Bi<sub>2</sub>GeSe<sub>5</sub> [P2<sub>1</sub>/c]
functional: ML-r²SCAN+rVV10
max. phononic bandgap width: 35 cm-1

NaY<sub>2</sub>Cl<sub>7</sub> [P-1]
functional: ML-r²SCAN+rVV10
max. phononic bandgap width: 10 cm-1